| compound | symmetry | system | theory | result |
|---|---|---|---|---|
| Y6Cd2NiIr2S18 | C2/c | - | ML-r2SCAN shifted to the HSE06 gap | Vd 7.6 |
| YB3O6 | P63/mmc | at 300 K | ML-r2SCAN meta-GGA | phonon thermal diffusivity 2.57 mm²/s |